Surrogate-model predictions

We ran estimated r²SCAN+rVV10 on a film of orthorhombic VB(010) on hexagonal Dy(0001) and found that its work of separation is 3.83 J/m².

When a film of tetragonal VNi3(112) on hexagonal BN(0001) is calculated with estimated r²SCAN+rVV10 (remark: this method failed a lab check: work of separation), the work of separation is 1.07 J/m².

When P4/mmm TaRu(101) on P3121 GeO2(10-11) is calculated with estimated r²SCAN+rVV10 (remark: this method failed a lab check: work of separation), the work of separation is 2.79 J/m².

When a film of cubic LaPt2(100) on tetragonal Sr2ZnN2(001) is calculated with estimated r²SCAN+rVV10 (remark: this method failed a lab check: work of separation), the work of separation is 1.85 J/m².

We ran estimated r²SCAN+rVV10 on Fddd TiSi2(001) on P63/mmc Hf(10-11) and found that its work of separation is 3.95 J/m².

We ran estimated r²SCAN+rVV10 on a film of W(100) (Pm-3n) on rhombohedral BaGeF6(10-10) (remark: this method failed a lab check: work of separation) and found that its work of separation is 0.91 J/m².

We ran estimated r²SCAN+rVV10 on a film of trigonal Hf2N2S(0001) on cubic LiI(100) and found that its work of separation is 0.32 J/m².

When a film of orthorhombic YSi(010) on cubic Au(100) is calculated with estimated r²SCAN+rVV10, the work of separation is 2.84 J/m².

When a film of orthorhombic Ni2Si(101) on orthorhombic CoB(110) is calculated with estimated r²SCAN+rVV10, the work of separation is 4.59 J/m².

We ran estimated r²SCAN+rVV10 on R-3m B(01-12) on P42/nmc ZrO2(001) and found that its work of separation is 3.02 J/m².

When a film of TiSi2(111) (Fddd) on orthorhombic Ir3Si4(100) is calculated with estimated r²SCAN+rVV10, the work of separation is 3.13 J/m².

We ran estimated r²SCAN+rVV10 on a film of hexagonal Ru(10-10) on cubic Al(110) and found that its work of separation is 4.26 J/m².

When a film of rhombohedral CaCO3(10-11) on orthorhombic CsCuO(010) is calculated with estimated r²SCAN+rVV10, the work of separation is 0.83 J/m².

When a film of tetragonal Ta2B(101) on hexagonal Zn(0001) is calculated with estimated r²SCAN+rVV10, the work of separation is 3.19 J/m².

When a film of cubic YbIn(110) on rhombohedral Sb(0001) is calculated with estimated r²SCAN+rVV10, the work of separation is 1.03 J/m².

When Cmc21 Sr2Nb2O7(010) on Fd-3m Si(110) is calculated with estimated r²SCAN+rVV10, the work of separation is 1.25 J/m².

We ran estimated r²SCAN+rVV10 on a film of tetragonal Si3Ge(110) [diamond structure (100)] on cubic GaAs(100) and found that its work of separation is 3.06 J/m².

We ran estimated r²SCAN+rVV10 on a film of trigonal Cs2PtC2(11-20) on rhombohedral GaF3(01-12) and found that its work of separation is 0.88 J/m².

When a film of monoclinic Pb2O3(100) on cubic SrF2(110) is calculated with estimated r²SCAN+rVV10, the work of separation is 1.01 J/m².

We ran estimated r²SCAN+rVV10 on Zr(0001) on GeO2(100) (rutile structure) (remark: this method failed a lab check: a work of adhesion's change between two substrates) and found that its work of separation is 5.59 J/m².

When a film of rhombohedral Pt2Te3(0001) on cubic ZrC(100) is calculated with estimated r²SCAN+rVV10, the work of separation is 0.82 J/m².

We ran estimated r²SCAN+rVV10 on a film of hexagonal WC(11-20) on rhombohedral NaNO3(0001) (remark: this method failed a lab check: work of separation) and found that its work of separation is 2.98 J/m².

We ran estimated r²SCAN+rVV10 on a film of tetragonal HfSiS(001) on orthorhombic Ag2BaSnS4(001) (remark: this method failed a lab check: work of separation) and found that its work of separation is 0.37 J/m².

We ran estimated r²SCAN+rVV10 on a film of tetragonal Ti5Te4(110) on tetragonal Y2BiO2(101) and found that its work of separation is 1.36 J/m².